Surrogate-model predictions

Im-3m Mo(110) on P6/mmm ScB2(0001) | ML-estimated r2SCAN+rVV10 | work of separation (WoS) 6.09 J/m²
tetragonal Mo5Ge3(100)/orthorhombic LaBO3(101) | ML-estimated r2SCAN+rVV10 (remark: this method failed a lab check: work of separation) | work of separation (WoS) 1.23 J/m²
P63/mcm Sc5Ge3(10-11) on P63/mmc Sm(0001) | ML-estimated r2SCAN+rVV10 | work of separation (WoS) 2.23 J/m²
rhombohedral Bi(0001)/cubic Fe3Al(111) | ML-estimated r2SCAN+rVV10 | work of separation (WoS) 1.84 J/m²
P42/mnm TaO2(110) on R-3m NaN3(01-12) | ML-estimated r2SCAN+rVV10 (remark: this method failed a lab check: work of separation) | work of separation (WoS) 0.85 J/m²
AlPO4(10−12) covered by Sc(0001) | ML-estimated r2SCAN+rVV10 (remark: this method failed a lab check: a work of adhesion's change between two substrates) | interfacial cleavage energy 2.09 J/m²
orthorhombic NiSb2(110)/cubic Cu(100) | ML-estimated r2SCAN+rVV10 | work of separation (WoS) 2.4 J/m²
cubic NbRuSb(110)/orthorhombic SiB3(010) | ML-estimated r2SCAN+rVV10 | work of separation (WoS) 2.64 J/m²
trigonal PtSe2(0001)/cubic Ni(110) | ML-estimated r2SCAN+rVV10 | work of separation (WoS) 2.02 J/m²
R-3m PdCoO2(01-12) on Pnnm CuSe2(001) | ML-estimated r2SCAN+rVV10 | work of separation (WoS) 1.3 J/m²
P4/mbm Ta3B2(110) on P63/m Nb3Te4(10-10) | ML-estimated r2SCAN+rVV10 | work of separation (WoS) 2.47 J/m²
cubic ThTe(111)/tetragonal FePt(101) | ML-estimated r2SCAN+rVV10 | work of separation (WoS) 3.08 J/m²
Cmcm YGe(001) on F-43m ZnSe(111)B | ML-estimated r2SCAN+rVV10 (remark: this method failed a lab check: work of separation) | work of separation (WoS) 1.46 J/m²
P63/mmc Be(0001) on P4/nmm SmSF(001) | ML-estimated r2SCAN+rVV10 (remark: this method failed a lab check: work of separation) | work of separation (WoS) 1.12 J/m²
tetragonal MnAl(001)/tetragonal Ni3P(110) | ML-estimated r2SCAN+rVV10 | work of separation (WoS) 3.38 J/m²
cubic MgPd(111)/hexagonal YCu5(10-10) | ML-estimated r2SCAN+rVV10 | work of separation (WoS) 2.82 J/m²
cubic PbSe(110)/tetragonal BaTiO3(210) | ML-estimated r2SCAN+rVV10 | work of separation (WoS) 0.87 J/m²
Ce(111) on Ta2Si(101) (CuAl2 structure) | ML-estimated r2SCAN+rVV10 (remark: this method has passed no lab check, and failed one on pairs that react) | interfacial cleavage energy 3.21 J/m²
Pbam Y4C5(010) on Pnma Cd2GeAs4(100) | ML-estimated r2SCAN+rVV10 (remark: this method failed a lab check: work of separation) | work of separation (WoS) 1.8 J/m²
cubic HoRh(110)/hexagonal ZrTe(11-20) | ML-estimated r2SCAN+rVV10 | work of separation (WoS) 2.09 J/m²
C2/m AlNbO4(20-1) on Pnma TlF3(010) | ML-estimated r2SCAN+rVV10 | work of separation (WoS) 0.88 J/m²
cubic ZnAl2S4(100)/cubic NaH(100) | ML-estimated r2SCAN+rVV10 | work of separation (WoS) 0.27 J/m²
Pnnm CuSe2(010) on Pnma HfSi(110) | ML-estimated r2SCAN+rVV10 | work of separation (WoS) 2.32 J/m²
N-terminated Ti3AlN(001) covered by Sn(100) | ML-estimated r2SCAN+rVV10 (remark: this method has passed no lab check, and failed one on pairs that react) | interfacial cleavage energy 2.01 J/m²